Neither calculated nor measured, every value below is a machine-learned model's estimate of what the named method would find. Some random noise has been added.

The table lists the ML-hybrid DFT (HSE06) attachment energy (one extra neutral interstitial joining a neutral cluster, positive if bound) for the scandium interstitial bound to the dopant-decorated vacancy Ge4V in Si-I as 2.9 eV.
Result for one ruthenium atom in an interstitial position held at the vacancy-dopant cluster CV in diamond cubic Si (Fd-3m, cubic), ML-hybrid DFT (HSE06) level, interstitial binding energy (relative to the existing neutral cluster and a distant neutral interstitial, positive if bound): 4.8 eV.
The ML-hybrid DFT (HSE06) prediction for the pairing energy (positive = bound) for neutral defects of a complex of Co at a substitutional site and Sb at a substitutional site (CoGe–SbGe) in diamond-cubic germanium is about 1.4 eV.
For the B_i defect trapped by the BV cluster in diamond-cubic Ge (Fd-3m) (remark: all defects neutral), we find the ML-hybrid DFT (HSE06) binding energy of the added interstitial to be about 5.9 eV.
Modelling the defect in silicon-I made by adding an extra silver atom between lattice sites to a cluster of one P substituted next to a vacancy (remark: all defects neutral) with ML-hybrid DFT (HSE06), one finds that the interstitial trapping energy is 4.66 eV.
Q: What is the ML-hybrid DFT (HSE06) E$_{b}$ for neutral defects (isolated defects minus complex) for Au substituting for Ge paired with Li in an interstitial position in zinc-blende Si$_{0.5}$Ge$_{0.5}$ (F$\bar{4}$3m, an ordered alloy)? A: 1.88 eV.
The short answer is that the ML-hybrid DFT (HSE06) neutral-interstitial binding energy for the complex formed when an interstitial iron atom joins the Sb4V cluster in diamond cubic Si (Fd-3m) is 1.2 eV.
Evaluating the pairing energy (> 0 is attractive) for neutral pair from neutral constituents for the indium–aluminum complex (In(Si)–Al(Si)) in zinc-blende Si₀.₅Ge₀.₅ (ordered mixed crystal) with ML-hybrid DFT (HSE06) gives 0.3 eV.
ML-hybrid DFT (HSE06) puts the Eb (neutral pair from neutral constituents, positive = bound) for the complex formed by Cu on a lattice site and an O interstitial defect in silicon (Si) at about 0.8 eV.
Question: For a tantalum–aluminum defect pair (Ta_{i}–Al_{i}) in zinc-blende Si0.5Ge0.5 (ordered alloy), what is the pairing energy (positive = bound) for neutral defects in ML-hybrid DFT (HSE06)? Answer: about 0.72 eV.
For the La-In pair (La_{Si}–In_{Ge}) in zincblende SiGe (F-43m, No. 216, ordered alloy), we find the ML-hybrid DFT (HSE06) binding energy (positive if they attract) (between neutral defects) to be about 0.9 eV.
With exchange and correlation described by ML-hybrid DFT (HSE06), the complex binding energy (neutral defects, positive = bound) for In on Ge's site next to Zr on Ge's site in diamond-cubic Ge (Fd-3m) is 0.1 eV.
In the ML-hybrid DFT (HSE06) description of an extra zirconium atom between lattice sites bound to a dopant-vacancy complex of composition AlV in diamond cubic elemental silicon (Fd-3m), the trap binding energy (last interstitial only, all species neutral, positive if trapped) is 2.70 eV.
